Estimates for ideal, clean interfaces

a trigonal IrGe4(10-11)/tetragonal Pt2Si(100) junction was studied in surrogate r²SCAN+rVV10, where its work of separation per unit area equals 2.25 J/m2.
Within surrogate r²SCAN+rVV10, a Sc(0001)/ilmenite-type MgTiO3(10−14) stack (remark: this method failed a lab check: a work of adhesion's change between two substrates) is found to have an interface separation energy of 2.17 J/m2.